Machine-learning estimates, not calculations

{"formula": "Nd(0001) covered by WP2(010)", "xc": "surrogate r2SCAN+rVV10", "W_sep [J/m2]": 2.93}
{"formula": "AlGaAs2(112) [zincblende (110)] covered by FePd(001)", "xc": "surrogate r2SCAN+rVV10", "remark": "this method failed a lab check: work of separation", "W_sep [J/m2]": 2.22}
{"formula": "SrZnO2(001) covered by VH2(111)", "xc": "surrogate r2SCAN+rVV10", "remark": "this method failed a lab check: work of separation", "W_sep [J/m2]": 1.27}
{"formula": "P6/mmm YB2(10-11) on Fm-3m CoSi2(110)", "xc": "surrogate r2SCAN+rVV10", "W_sep [J/m2]": 2.97}
{"formula": "P6/mmm YB2(10-11) on F-43m LiAlGe(110)", "xc": "surrogate r2SCAN+rVV10", "remark": "this method failed a lab check: work of separation", "W_sep [J/m2]": 1.82}
{"formula": "cubic ZnS(100) covered by TaN(10-11) (P-6m2)", "xc": "surrogate r2SCAN+rVV10", "remark": "this method failed a lab check: work of separation", "W_sep [J/m2]": 2.65}
{"formula": "P-3m1 TiSe2(0001) on Pm-3m TaIr3(111)", "xc": "surrogate r2SCAN+rVV10", "W_sep [J/m2]": 1.59}
{"formula": "SrGd2O4(001) covered by TbZn(100)", "xc": "surrogate r2SCAN+rVV10", "remark": "this method failed a lab check: work of separation", "W_sep [J/m2]": 1.48}
{"formula": "hexagonal YSi2(11-20) covered by PaAs(100)", "xc": "surrogate r2SCAN+rVV10", "W_sep [J/m2]": 1.53}
{"formula": "TlBiS2(10-14) covered by CeO2(110)", "xc": "surrogate r2SCAN+rVV10", "W_sep [J/m2]": 0.69}
{"formula": "Fm-3m CoSi2(110) on Pm-3n Cr3Si(110)", "xc": "surrogate r2SCAN+rVV10", "W_sep [J/m2]": 5.21}
{"formula": "P-3m1 Rb2PtC2(10-10) on Fm-3m NaCl(110)", "xc": "surrogate r2SCAN+rVV10", "W_sep [J/m2]": 0.37}
{"formula": "hexagonal La(0001) covered by CoSi2(111)", "xc": "surrogate r2SCAN+rVV10", "W_sep [J/m2]": 3.66}
{"formula": "Ni3Si(100) covered by Pb(110)", "xc": "surrogate r2SCAN+rVV10", "W_sep [J/m2]": 2.86}
{"formula": "Fm-3m YH2(111) on Cmcm InVO4(010)", "xc": "surrogate r2SCAN+rVV10", "remark": "this method failed a lab check: work of separation", "W_sep [J/m2]": 2.04}
{"formula": "Pna21 ZnCl2(100) on I41/a CaWO4(101)", "xc": "surrogate r2SCAN+rVV10", "W_sep [J/m2]": 0.74}